Surrogate-model predictions

estimated r2SCAN+rVV10 run on TaN (11-20) (P-62m) on a rhombohedral B6P (10-11) substrate (remark: this method failed a lab check: work of separation) finished: W_sep = 2.86 J m-2